- O9 Ru4 Sr1 (space group P321): ML-HSE06 estimated band gap 1.3 eV